Learned estimates of DFT results for real and hypothetical materials (not first-principles results):

Crystal & Functional & Remark & Interface separation energy [J/m²] \\
\hline
Al(111) on Mo2C(110) (ζ-Fe2N structure) & ML-r2SCAN+rVV10 & this method failed a lab check & 3.7 \\
chromium(110)/tungsten disilicide (110) (molybdenum disilicide structure) interface & ML-r2SCAN+rVV10 & this method failed a lab check & 4.5 \\